Surrogate-model predictions

PtCoO2(0001) (R-3m) with an Au(100) (Fm-3m) overlayer | ML-predicted r²SCAN+rVV10 | work per unit area to separate the interface into two free surfaces 4 J/m²
HoTl(111) (Pm-3m) with a VRh3(100) (Pm-3m) overlayer | ML-predicted r²SCAN+rVV10 | work per unit area to separate the interface into two free surfaces 3.7 J/m²
CaSO4(010) (Cmcm) with an YB4(001) (P4/mbm) overlayer | ML-predicted r²SCAN+rVV10 (remark: this method failed a lab check: work of separation) | work per unit area to separate the interface into two free surfaces 1.2 J/m²
NdRhO3(011) (Pnma) with a Li2O(111) (Fm-3m) overlayer | ML-predicted r²SCAN+rVV10 | work per unit area to separate the interface into two free surfaces 1.4 J/m²
Ti2C(110) (Fd-3m) with a Ta2Se(001) (P4/nmm) overlayer | ML-predicted r²SCAN+rVV10 | work per unit area to separate the interface into two free surfaces 1.8 J/m²
K2SnCl6(100) (Fm-3m) with a NaI(100) (Fm-3m) overlayer | ML-predicted r²SCAN+rVV10 | work per unit area to separate the interface into two free surfaces 0.2 J/m²
Ag2GeO3(010) (P212121) with a NbN(10-10) (P-6m2) overlayer | ML-predicted r²SCAN+rVV10 (remark: this method failed a lab check: work of separation) | work per unit area to separate the interface into two free surfaces 1.3 J/m²
Ba2ZnAs2(010) (Ibam) with a TaMoN(001) (P4/nmm) overlayer | ML-predicted r²SCAN+rVV10 (remark: this method failed a lab check: work of separation) | work per unit area to separate the interface into two free surfaces 0.9 J/m²
Ag(111) on B-terminated aluminium diboride-type MgB2(10−14) | ML-predicted r²SCAN+rVV10 (remark: this method has passed no lab check, and failed one on pairs that react) | reversible work per unit area to separate the interface into two free surfaces 1.8 J/m²
BiCuS2(001) (Pnma) with a PtSe2(0001) (P-3m1) overlayer | ML-predicted r²SCAN+rVV10 (remark: this method failed a lab check: work of separation) | work per unit area to separate the interface into two free surfaces 0.5 J/m²
SiO2(110) (I-42d) with a ZnSiO3(110) (C2/c) overlayer | ML-predicted r²SCAN+rVV10 | work per unit area to separate the interface into two free surfaces 1.7 J/m²
SrMg2Bi2(10-11) (P-3m1) with a TaGe2(0001) (P6222) overlayer | ML-predicted r²SCAN+rVV10 (remark: this method failed a lab check: work of separation) | work per unit area to separate the interface into two free surfaces 1.3 J/m²
Pm-3m BaMoO3(100) on Fd-3m Ge(111) | ML-predicted r²SCAN+rVV10 (remark: this method failed a lab check: work of separation) | work per unit area to separate the interface into two free surfaces 1.5 J/m²
Cu2WS4(001) (I-42m) with a ScB2(11-20) (P6/mmm) overlayer | ML-predicted r²SCAN+rVV10 (remark: this method failed a lab check: work of separation) | work per unit area to separate the interface into two free surfaces 1.2 J/m²
Ta2O5(100) (C2/c) with a RuAl(111) (Pm-3m) overlayer | ML-predicted r²SCAN+rVV10 (remark: this method failed a lab check: work of separation) | work per unit area to separate the interface into two free surfaces 1.9 J/m²
Ag(110) (Fm-3m) with a NdS(100) (Fm-3m) overlayer | ML-predicted r²SCAN+rVV10 | work per unit area to separate the interface into two free surfaces 1.3 J/m²
MgAu(111) (Pm-3m) with a NbIr3(100) (Pm-3m) overlayer | ML-predicted r²SCAN+rVV10 | work per unit area to separate the interface into two free surfaces 3.6 J/m²
I-4 ZnIn2Se4(001) on Pnnm FeP2(101) | ML-predicted r²SCAN+rVV10 | work per unit area to separate the interface into two free surfaces 1.2 J/m²
Pm-3m BaMoO3(100) on Pm-3n Mo3Si(100) | ML-predicted r²SCAN+rVV10 | work per unit area to separate the interface into two free surfaces 2.9 J/m²
Fe3Al2Si4(001) (Cmcm) with an YSi2(10-11) (P6/mmm) overlayer | ML-predicted r²SCAN+rVV10 | work per unit area to separate the interface into two free surfaces 2.6 J/m²
Pm-3m MgPd(100) on P42/mnm FeF2(001) | ML-predicted r²SCAN+rVV10 (remark: this method failed a lab check: work of separation) | work per unit area to separate the interface into two free surfaces 2.1 J/m²
Pm-3m TbZn(100) on P42/n Nb3Si(110) | ML-predicted r²SCAN+rVV10 | work per unit area to separate the interface into two free surfaces 3.5 J/m²
Cu3Au(111) on rhombohedral perovskite-type LaAlO3(10−14) | ML-predicted r²SCAN+rVV10 (remark: this method failed a lab check: a work of adhesion's change between two substrates) | reversible work per unit area to separate the interface into two free surfaces 1.1 J/m²
R-3m LiPb(10-11) on Fm-3m LuS(100) | ML-predicted r²SCAN+rVV10 | work per unit area to separate the interface into two free surfaces 1 J/m²